Machine-learning estimates, not calculations

Li on In's site next to interstitial Cr in InGaZnO4 (space group P2/m) (an ordered alloy) was studied in ML-predicted HSE06 (remark: shallow levels aren't counted), where its transition level above valence band (+1/0) equals 2.24 eV.